A fitted model's guesses for known or invented materials

Q: What does ML-DFT-r2SCAN give for an Ir<sub>3</sub>Ru/amorphous Al<sub>2</sub>O<sub>3</sub> gate stack, with 4.5 interfacial O atoms per nm² (remark: a learned potential made the glass; this method failed a lab check)?
A: The EWF is 5.77 eV.

Task: estimate the ML-DFT-HSE06 result for La2O2ICl (space group Im-3m).
Answer: predicted VBM–CBM gap 4.46 eV

Task: estimate the ML-r²SCAN+rVV10 result for cubic Lu<sub>2</sub>O<sub>3</sub>(110) on a rhombohedral Ba<sub>3</sub>Nb<sub>2</sub>O<sub>8</sub>(01-12) substrate (remark: this method failed a lab check).
Answer: work of separation per unit area 1.41 J/m2

Task: estimate the ML-DFT-r2SCAN result for a dilute solid solution of scandium in fcc Pt.
Answer: heat of solution with respect to the pure elemental solute -4.37 eV

Q: What does ML-PBEsol + SOC give for Pt<sub>3</sub>CoSc<sub>4</sub> (space group Pmmm, No. 47)?
A: The ρ(300 K) is 12.7 μΩ cm.

Task: estimate the ML-r²SCAN+rVV10 result for rhombohedral Sb<sub>2</sub>Te<sub>3</sub>(0001) on an orthorhombic PdSe<sub>2</sub>(001) substrate (remark: this method failed a lab check).
Answer: work of separation per unit area 0.34 J/m2

Task: estimate the ML model of a dielectric-dependent hybrid + SOC result for CaHf0.25Sn0.75O3/SrZr0.75Sn0.25O3 on KNb0.75Sb0.25O3(001) (remark: this method failed a lab check).
Answer: ΔE<sub>c</sub> (SrZr<sub>0.75</sub>Sn<sub>0.25</sub>O<sub>3</sub> relative to CaHf<sub>0.25</sub>Sn<sub>0.75</sub>O<sub>3</sub>) 1.00 eV

Task: estimate the ML-DFT-r2SCAN result for a largely disordered SrTa/amorphous ZrO<sub>2</sub> gate stack (remark: a learned potential made the glass; this method failed a lab check).
Answer: EWF 3.48 eV

Q: What does ML-DFT-r2SCAN give for RhPt<sub>9</sub>Pd<sub>2</sub>Co<sub>6</sub>Ga<sub>16</sub> (space group Cm, No. 8)?
A: The ω<sub>p</sub> is 3.56 eV.

Q: What does ML-r²SCAN+rVV10 with HSE06 band edges give for the monoclinic Zn<sub>3</sub>Mo<sub>2</sub>O<sub>9</sub>(10-2)/tetragonal AlInP<sub>2</sub>(001) [zincblende (100)] heterointerface?
A: The ΔE<sub>v</sub> (Zn<sub>3</sub>Mo<sub>2</sub>O<sub>9</sub> relative to AlInP<sub>2</sub>) is -2.41 eV.

Task: estimate the ML-r²SCAN with HSE06 band edges result for the CdS(0001)–WIr interface (remark: this method failed a lab check).
Answer: electron injection barrier -0.01 eV

Task: estimate the ML-DFT-r2SCAN result for the (031) surface of Cr3Pt (space group Pmmm).
Answer: E<sub>surf</sub> 2.11 J/m2